According to ML-r2SCAN, a (100)-oriented surface of WPr₂ in Pnma has a work function of 2.67 eV.

At the ML-r2SCAN level, melt-quenched amorphous (SrO)₀.₆₇₅(B₂O₃)₀.₃₂₅ (remark: a learned potential made the glass) shows a static dielectric constant of 9.5.

According to ML-r2SCAN+rVV10, monolayer bismuth oxyiodide in contact with yttrium(10-10) has a unrelaxed work of separation of 1.32 J/m².

According to ML-r2SCAN, Y₂CuO₄ in Fd-3m (T/K = 300) has an isotopically pure lattice thermal conductivity of 3.7 W/(m K).

At the ML-r2SCAN level, Ag₄Pd₃NiSr₂ in P-4m2 shows a shear modulus of 23.9 GPa.

According to ML-r2SCAN and HSE06, RbInZrF6 in P-31c has an electronic permittivity of 2.26.

According to ML-HSE06 + spin-orbit coupling, the gallium antimonide/Al₀.₅Ga₀.₅As₀.₃₁₂₅Sb₀.₆₈₇₅ interface (substrate: GaSb(001)) (remark: this method failed a lab check) has a hole barrier from the first layer into the second of 0.29 eV.

According to ML-r2SCAN+rVV10, melt-quenched amorphous Ge₅₁Se₃₁S₁₈ (at.%) (remark: a learned potential made the glass) has a density of 4.41 g/cm³.

According to ML-HSE06, K₂OHCl in P2₁/m has a predicted band gap of 5.65 eV.

According to ML-r2SCAN, Sc₅Hf₅La₅Ca₃Ba₂O₃₀ in P2₁/c (remark: without LO-TO splitting) has a top optical phonon of 766 cm⁻¹.

According to ML-PBEsol, EuIrSi3 in I4mm has a resistivity at 300 K of 35.0 μΩ cm.

At the ML-r2SCAN+rVV10 with HSE06 band edges level, the rhombohedral gallium oxide (01-12)/sodium peroxide (10-10) heterojunction shows a valence offset (film less substrate) of -1.24 eV.

According to ML-r2SCAN+rVV10 with HSE06 band edges, monolayer hafnium disulfide in contact with rhenium(10-10) (remark: this method failed a lab check) has an electron barrier of 0.55 eV.

According to ML-r2SCAN+rVV10, TaSr₅SbN₄ in P4/nmm has a predicted band gap of 0.93 eV.

According to ML-RPBE, a (001)-oriented surface of Ti₂BN in Cmcm has an adsorption energy of OH by RPBE of -1.62 eV.

According to ML-r2SCAN+rVV10, amorphous Fe60Si30Zr10 oxide (remark: a learned potential made the glass) has a density of 4.07 g/cm³.